Estimated by a model fitted to DFT

crystal, theory, remark, interfacial work of separation [J/m²]
Nb2C(100) [Pnma] on top of SrO(100) [Fm-3m], ML-estimated r2SCAN+rVV10, this method failed a lab check: work of separation, 1.28
Rh(001)/BaO-terminated BaTiO3(001) stack, ML-estimated r2SCAN+rVV10, this method failed a lab check: a work of adhesion's change between two substrates, 0.89
P6/mmm LaCu2(0001) on P-6m2 WC(11-20), ML-estimated r2SCAN+rVV10, -, 3.36
Pm-3n Nb3Te(110) on R-3c NdAlO3(01-12), ML-estimated r2SCAN+rVV10, this method failed a lab check: work of separation, 2.03